We used a machine-learned model to estimate what the named method would give for every value below; these are not calculations or measurements. Some random noise has been added.

In the case of the Nb-Mn pair (Nb_Ge–Mnᵢ) in germanium, the pairing energy (positive = bound) for neutral defects from surrogate HSE06 hybrid DFT is 1.71 eV.
Within the surrogate HSE06 hybrid DFT approximation, the binding energy Eb (positive if bound) for neutral pair from neutral constituents for the tungsten–platinum complex (W_{i}–Pt_{i}) in zinc-blende SiGe (F-43m, cubic, an ordered alloy) takes the value 1.0 eV.
We report the surrogate HSE06 hybrid DFT binding energy for neutral defects (positive if bound) for Mg on B's site next to Sb on As's site in cubic BAs (F-43m) as -0.11 eV.
For O on Si's site next to interstitial Na in zinc-blende SiGe (F-43m, an ordered alloy), the association energy for neutral pair from neutral constituents (positive = bound) expected from surrogate HSE06 hybrid DFT is 1.6 eV.
Based on surrogate HSE06 hybrid DFT, the incremental binding energy (separate cluster and interstitial minus the combined complex, all neutral) for the Mn interstitial bound to a vacant site bordered by three Be in substitutional positions in diamond cubic Si is estimated at 1.89 eV.
The binding energy (separated minus paired, all defects neutral) for a single O adatom in the first coordination shell of P occupying one Se site in 1L-WSe2, according to surrogate HSE06 hybrid DFT, is 2.19 eV.
In surrogate r2SCAN meta-GGA, the minimum segregation energy (interface minus semiconductor interior, at the most favourable site) associated with interstitial Mo at the Si (110) face beneath a layer of PtGe2 (remark: an idealized interface) is -2.4 eV.
For the Zn interstitial at the interface that Si (110) forms with Mo3Ge (A15) (remark: an idealized interface), surrogate r2SCAN meta-GGA gives the segregation energy (dopant energy at the best interface site minus that inside the semiconductor) as about -1.87 eV.
Next is a bromine-on-oxygen substitution adjacent to a tellurium-on-oxygen substitution in α-stannous oxide (P4/nmm, tetragonal), where surrogate HSE06 hybrid DFT puts the binding energy Eb (energy cost of separating the pair) for neutral defects at 0.4 eV.
